Estimated by a model fitted to DFT

At the estimated DFT-HSE06 level, a defect pair of substitutional Y on the B site and a N monovacancy in h-boron nitride shows a binding energy E_b (energy cost of separating the pair) for Fermi level at the valence band maximum of 2.65 eV.
According to ML-estimated DFT-HSE06, a defect pair of substitutional Li on the Al site and an interstitial Cr atom in wurtzite aluminum nitride (space group P6₃mc, No. 186) has a binding energy E_b (energy cost of separating the pair) for neutral defects of 6.49 eV.